Rough figures, taken from calculations and perturbed at random

Crystal, Space group, System, Functional, Migration barrier Em in the [0 0 1] direction [eV]
polar orthorhombic hafnium oxide, Pca21, "C_i diffusion, q = +4", approximate r2SCAN meta-GGA, 0.42